| compound | method | remark | static relative permittivity |
|---|---|---|---|
| amorphous Bi23S27Se21Te29 | ML-r2SCAN | a learned potential made the glass | 27.0 |
| amorphous Mg53Nb47 oxide | ML-r2SCAN | a learned potential made the glass | 17.4 |
| amorphous Si71Co29 oxynitride with 15% N | ML-r2SCAN | a learned potential made the glass | 5.97 |
| a-(CaO)$_{0.36}$(SiO$_2$)$_{0.32}$(SrO)$_{0.32}$ | ML-r2SCAN | a learned potential made the glass | 10.9 |
| a-Al$_{0.8}$La$_{0.2}$O$_{0.37}$N$_{0.75}$ | ML-r2SCAN | a learned potential made the glass | 14.1 |
| a-(Ga$_2$O$_3$)$_{0.562}$(ZrO$_2$)$_{0.359}$(SiO$_2$)$_{0.078}$ | ML-r2SCAN | a learned potential made the glass | 13.2 |
| a-(La$_2$O$_3$)$_{0.491}$(Al$_2$O$_3$)$_{0.361}$(ZrO$_2$)$_{0.148}$ | ML-r2SCAN | a learned potential made the glass | 19.1 |
| amorphous Ge29As8Se63 | ML-r2SCAN | a learned potential made the glass | 9.2 |
| amorphous P32Al27Si24Zn17 oxide | ML-r2SCAN | a learned potential made the glass | 5.53 |
| a-Ca$_{0.48}$Si$_{0.27}$Al$_{0.25}$O$_{1.03}$N$_{0.24}$ | ML-r2SCAN | a learned potential made the glass | 10.7 |
| amorphous Hf42Ta34La24 oxide | ML-r2SCAN | a learned potential made the glass | 20.3 |
| amorphous Al42Zr33W25 oxide | ML-r2SCAN | a learned potential made the glass | 13.0 |
| amorphous Sb28Sn5Se67 | ML-r2SCAN | a learned potential made the glass | 24.4 |
| amorphous Ge20Se33Cu47 | ML-r2SCAN | a learned potential made the glass | 17.1 |
| a-Nb0.67Lu0.27Ba0.06O2.14 | ML-r2SCAN | a learned potential made the glass | 18.8 |
| amorphous Si58Al42 oxynitride with 53% N | ML-r2SCAN | a learned potential made the glass | 8.1 |
| a-Si$_{19}$C$_{40}$O$_6$H$_{35}$ (at.%, 2.405 g/cm3) | ML-r2SCAN | a learned potential made the glass | 7.01 |
| a-(SiO$_2$)$_{0.559}$(B$_2$O$_3$)$_{0.242}$(TiO$_2$)$_{0.199}$ | ML-r2SCAN | a learned potential made the glass | 4.79 |
| a-(Al$_2$O$_3$)$_{0.538}$(SiO$_2$)$_{0.246}$(ZrO$_2$)$_{0.215}$ | ML-r2SCAN | a learned potential made the glass | 9.4 |
| a-(HfO$_2$)$_{0.75}$(P$_2$O$_5$)$_{0.25}$ | ML-r2SCAN | a learned potential made the glass | 10.4 |
| amorphous Ba36Ti34Fe30 oxide | ML-r2SCAN | a learned potential made the glass | 15.1 |
| amorphous Si74Eu26 oxide | ML-r2SCAN | a learned potential made the glass | 6.37 |
| amorphous Ti80Cu20 oxide | ML-r2SCAN | a learned potential made the glass | 29.4 |
| a-Ga$_2$O$_3$–SnO$_2$–In$_2$O$_3$–ZnO (77.3 mol% Ga$_2$O$_3$, 12.7 mol% SnO$_2$, 4.5 mol% In$_2$O$_3$, 5.5 mol% ZnO) | ML-r2SCAN | a learned potential made the glass | 11.8 |
| a-Zn$_{18}$P$_{67}$Se$_{15}$ (at.%) | ML-r2SCAN | a learned potential made the glass | 12.3 |
| a-Ir$_{35}$As$_{36}$Te$_{29}$ (at.%) | ML-r2SCAN | a learned potential made the glass | 19.1 |
| amorphous La89Co11 oxide | ML-r2SCAN | a learned potential made the glass | 25.5 |
| a-Ta$_{27}$Si$_{14}$Te$_{47}$Se$_{12}$ (at.%) | ML-r2SCAN | a learned potential made the glass | 16.6 |
| a-(HfO$_2$)$_{0.69}$(SiO$_2$)$_{0.25}$(MgO)$_{0.06}$ | ML-r2SCAN | a learned potential made the glass | 13.8 |
| amorphous As61Ge16Se23 | ML-r2SCAN | a learned potential made the glass | 14.3 |
| a-Ge$_8$Sb$_{27}$Te$_{34}$Se$_{31}$ (at.%) | ML-r2SCAN | a learned potential made the glass | 29.3 |
| a-(ZrO$_2$)$_{0.733}$(SiO$_2$)$_{0.22}$(Al$_2$O$_3$)$_{0.047}$ | ML-r2SCAN | a learned potential made the glass | 16.9 |